We used a machine-learned model to estimate what the named method would give for every value below; these are not calculations or measurements. Some random noise has been added.

Method: ML-estimated r2SCAN; property: work of adhesion (energy per area to part the interface into relaxed surfaces, leaving the impurity where the energy is lower); structure: the Ni(111)/PtCoO₂(01-12) interface after the addition of boron at 0.38 monolayer coverage (remark: not checked against measurements); value: 2.2 J/m2.
The film-substrate work of separation (including relaxation, with the impurity remaining on the surface where it is more stable) that ML-estimated r2SCAN assigns to Au(001) on β-gallia-structured Ga₂O₃(010) with 11.6 boron atoms per square nanometre between them (remark: not checked against measurements) is about 1.7 J/m2.
Within ML-estimated r2SCAN, the relaxed work of separation (cost per unit area of detaching the film, with the impurity on the more favourable face) for an interface holding nitrogen at 7.7 atoms per nm² between Nb(110) and SnO₂(100) (remark: not checked against measurements) comes to 1.69 J/m2.
In ML-estimated r2SCAN, the work of separation (relaxed separated slabs minus the joined interface, per unit area, with the impurity on its preferred side) associated with In(101) in contact with RuSi(110) across an interface containing 4.6 atoms of manganese per square nanometre (remark: not checked against measurements) is about 2.4 J/m2.
ML-estimated r2SCAN+rVV10 puts the relaxed separation work for the K(110)/Sc-terminated ScB₂(0001) boundary decorated with 1.2e15 atoms/cm² of zirconium (remark: this method has passed no lab check, and failed one on pairs that react) at 0.8 J/m2.
With the ML-estimated r2SCAN+rVV10 functional, the separation energy per unit area (after relaxation, impurity kept on the side that minimizes the energy) for the Pt(001)/InTaO₄(010) junction incorporating a sheet density of 2.0e14 nitrogen atoms per cm² (remark: this method failed a lab check: a work of adhesion's change between two substrates) works out to about 1.0 J/m2.
Method: ML-estimated r2SCAN; property: work of adhesion (energy per area to part the interface into relaxed surfaces, leaving the impurity where the energy is lower); structure: the Ir(111)/OsO₂(110) interface with 6.6 atoms/nm² of boron (remark: not checked against measurements); value: about 2.8 J/m2.
Going by ML-estimated r2SCAN+rVV10, the relaxed separation work for ZrSiO₄(101) coated with Bi(0001), with carbon at 3/4 monolayer coverage at the boundary (remark: this method failed a lab check: a work of adhesion's change between two substrates) should be 0.6 J/m2.
Going by ML-estimated r2SCAN+rVV10, the relaxed work of separation (impurity left on the energetically preferred surface) for Cu(001) on B-terminated TiB₂(0001) with hydrogen impurities at 8.8e14 cm⁻² trapped beneath the film (remark: this method has passed no lab check, and failed one on pairs that react) should be 2.3 J/m2.
Q: What is the ML-estimated r2SCAN+rVV10 relaxed interfacial work of separation for the Os(0001)/ZnO(10-10) interface after the addition of boron at an areal density of 4.0 nm^-2 (remark: this method failed a lab check: a work of adhesion's change between two substrates)? A: 2.67 J/m2.
Here the work of adhesion (energy per area to part the interface into relaxed surfaces, leaving the impurity where the energy is lower) for the Ag(001)/W-terminated WC(0001) stack with 8.0 oxygen atoms per square nanometre between the layers (remark: not checked against measurements) is given by ML-estimated r2SCAN as 0.61 J/m2.
We report the ML-estimated r2SCAN relaxed film-substrate work of separation for Pd(111) bonded to Mo₂C(111) with boron at 0.73 monolayer coverage in between (remark: not checked against measurements) as 3.19 J/m2.
We consider the Al(001)/ReB₂(10-10) stack with an amount of magnesium equivalent to 0.38 ML between the layers (remark: not checked against measurements), for which the ML-estimated r2SCAN work of separation (relaxed separated slabs minus the joined interface, per unit area, with the impurity on its preferred side) is 2.1 J/m2.
